# Values estimated by a neural network for real and hypothetical materials

Crystal	Symmetry	Case	Method	Remark	Result
Sn3Al on a-Al2O3	-	-	ML-r²SCAN	a learned potential made the glass; this method failed a lab check	effective work function 4.1 eV
Ba8Y3Pt4O18	No. 221	(111) facet	ML-r²SCAN	-	surface energy 1.0 J/m2
Na4Si7GeBi4O24	No. 15	T = 300 K	ML-r²SCAN	-	isotopically pure lattice thermal conductivity 1.3 W/(m K)
CrZn3	No. 221	Cr–Zn exchange defect, charge: 0	ML-r²SCAN	-	energy to exchange two nearby atoms 0.8 eV
Ho2O3(100)/MoSe2(0001), coincidence cell 2	-	-	ML-r2SCAN+rVV10 with HSE06 band edges	4f levels left out	valence offset (film less substrate) -1.3 eV
ZnGa2ZrN4	No. 121	-	ML-HSE06 with spin-orbit coupling where it matters, averaged at 300 K, over all directions	-	mean hole mass in HSE06 1.3 mₑ
amorphous 83.7HfO2–9.9In2O3–6.4Ga2O3 (mol%)	-	-	ML-r2SCAN+rVV10	a learned potential made the glass	formation energy -3.3 eV/atom
V5MoGeSi	No. 25	-	ML-r²SCAN	-	bulk modulus 212 GPa
Ni2Si on top of InGaAs2(110)	-	-	ML-r²SCAN	-	interface energy 1.4 J/m²
Pb2InPaSe6	P21/c	-	ML-GGA-PBEsol	-	formation energy -0.8 eV/atom
amorphous 78SnO2–15ZnO–7GeO2 (mol%)	-	-	ML-r2SCAN+rVV10	a learned potential made the glass	Young's modulus 121 GPa
RbMnGa3	No. 221	-	ML-r²SCAN	-	bulk modulus 47 GPa
Cr3Te2MoO18	No. 2	-	ML-r2SCANh	without LO-TO splitting	highest zone-center phonon 1083 cm-1
Co2Ag2N	No. 139	-	ML-r²SCAN	-	shear modulus 60 GPa
BiNiTe	No. 198	(110) facet	ML-BEEF-vdW, on RPBE's structures	-	adsorption energy of C by BEEF-vdW 3.7 eV
Zn3(TaO4)2	No. 15	-	ML-r²SCAN	-	static dielectric constant 14
Ba3SrZn2W2O12	R3m	Ag on O's site	ML-DD-RSH-CAM	further charges may be stable	transition level above valence band (+1/0) 4.2 eV
H7C7BrN2O	No. 160	-	ML-r2SCAN+rVV10, quasi-harmonic to first order	-	mean linear thermal expansion at 300 K by r2SCAN 23 10⁻⁶/K
HgBe2In4Se9	No. 156	-	ML-r2SCAN+rVV10	-	bulk modulus 50 GPa
AuS	No. 74	-	ML-r2SCAN+rVV10	without LO-TO splitting	highest zone-center phonon 383 cm-1
interface of InxGa1−xAs (x = 0.6875) with GaSb (substrate: GaSb(110))	-	-	ML-HSE06 + spin-orbit coupling	this method failed a lab check	hole barrier from the first layer into the second -0.5 eV
monolayer WS2 on TiSe2	-	-	ML-r2SCAN+rVV10 with HSE06 band edges	this method failed a lab check	electron barrier 1.6 eV
CuBS2(101)/Ba2MgWO6(110), coincidence cell 2	-	-	ML-r2SCAN+rVV10 with HSE06 band edges	-	valence offset (film less substrate) 2.4 eV
Sr2NpO3P	Immm	-	ML-r²SCAN	-	hole mass 1.7 m_e